At the ML-r²SCAN+rVV10 level, Nb2AsS10 (P21212, no. 18) (remark: without LO-TO splitting) shows a top optical phonon of 538 cm⁻¹.
At the ML-r²SCAN level, Sr2InZrS5 (Ama2) (remark: without LO-TO splitting) shows a top optical phonon of 352 cm⁻¹.
According to ML-r²SCAN, BaB2S4 (Cc, no. 9) (remark: without LO-TO splitting) has a top optical phonon of 901 cm⁻¹.
At the ML-r²SCAN level, SnNbO3 (C2, no. 5) (remark: without LO-TO splitting) shows a top optical phonon of 781 cm⁻¹.
At the ML-r²SCAN level, LaPtCrO6 (Cmc21, no. 36) (remark: without LO-TO splitting) shows a top optical phonon of 735 cm⁻¹.
According to ML-r²SCAN+rVV10, Na3VSe2S4 (R3m) (remark: without LO-TO splitting) has a top optical phonon of 463 cm⁻¹.
At the ML-r²SCAN level, CaCl2F8 (I422, no. 97) (remark: without LO-TO splitting) shows a top optical phonon of 628 cm⁻¹.
At the ML-r²SCAN+rVV10 level, holmium oxide chloride (P4/nmm, no. 129) (remark: without LO-TO splitting) shows a top optical phonon of 547 cm⁻¹.
At the ML-r²SCAN+U level, Na2CoCrF7 (Imma, no. 74) (remark: without LO-TO splitting) shows a top optical phonon of 599 cm⁻¹.
According to ML-r²SCAN, Chevrel-phase Mo3Se4 (remark: without LO-TO splitting) has a top optical phonon of 300 cm⁻¹.
According to ML-PBEsol+U, Ag3SbF12 (P-1, no. 2) (remark: without LO-TO splitting) has a top optical phonon of 640 cm⁻¹.
According to ML-r²SCAN, Mn9In3CuO2 (R3m, no. 160) (remark: without LO-TO splitting) has a top optical phonon of 416 cm⁻¹.